Rough figures, taken from calculations and perturbed at random

Formula & Symmetry & Case & Theory & Remark & Result \\
\hline
monoclinic ZrO2 & - & Cl on O's site next to N on O's site & approximate HSE06 & - & binding energy of the neutral pair 3.38 eV \\
beta-Ga2O3 & C2/m & Al on Ga's site next to a vacancy of Ga & approximate HSE06 & the host may rearrange around Al_Ga–v_Ga(-2); Al_Ga–v_Ga can rearrange into a lower defect; the host may rearrange around v_Ga(-2); v_Ga can rearrange into a lower defect & binding energy of the -2 complex 0.59 eV \\
C & Fd-3m & P on the C sublattice in the first coordination shell of an extra C atom between lattice sites & approximate HSE06 & P_C–C_i(0) is lower with its parts further apart & neutral binding energy 3.74 eV \\
diamond cubic Si & Fd-3m & Ga on Si's site next to interstitial Na & approximate HSE06 & - & binding energy (positive if they attract) (Fermi level at the conduction band's bottom) 0.49 eV \\
wurtzite GaN & - & first-neighbour pair formed by an empty Ga lattice site and Ca on the Ga sublattice & approximate HSE06 & Ca_Ga–v_Ga(-4) may not be converged; Ca_Ga–v_Ga can rearrange into a lower defect & reaction energy gain for Ca_Ga(-1) + v_Ga(-3) → Ca_Ga–v_Ga(-4) -1.07 eV \\
rhombohedral LaAlO3 & - & interstitial H atom next to the O monovacancy & approximate HSE06 & the atom fills the vacancy & binding energy (positive if they attract) (between neutral defects) 3.93 eV \\
baddeleyite-type HfO2 & - & Lu at a Hf site beside an Al atom occupying a Hf site & approximate HSE06 & the host may rearrange around Al_Hf–Lu_Hf(0) & binding energy with pair and constituents neutral 1.37 eV \\
zinc-blende GaAs & F-43m & O occupying one As site immediately neighbouring a single Sn atom replacing Ga & approximate HSE06 & - & binding energy evaluated at mid-gap 0.51 eV \\
BAs & - & +2 state of mobile interstitial Hf, zinc-blende & approximate r2SCAN & - & energy barrier for diffusion (excluding formation) (in all three dimensions) 2.44 eV \\
LiTaO3 & - & +6 state of mobile interstitial W, rhombohedral & approximate HSE06 & In r2SCAN a form with the displaced host atom further from the guest, or the host further rearranged, lies up to 0.2 eV below the lowest compact form; In r2SCAN the search met a form with two or more host atoms on other elements' sites, 3.4 eV under the path's top; The lowest form's or the saddle's largest moves, in the smaller cell and then in HSE06, add up to over 0.8 Å, so HSE06's value is less sure & activation energy for migration (in all three dimensions) 4.97 eV \\
zinc-blende ZnTe & - & N_Te-V_Zn pair & approximate HSE06 & N_Te–v_Zn can rearrange into a lower defect & binding energy when E_F lies at the conduction band's bottom -1.24 eV \\
ZnS & F-43m & migration of interstitial nitrogen, zinc-blende, charge -1 & approximate r2SCAN & - & energy barrier for diffusion (excluding formation) (in all three dimensions) 2.33 eV \\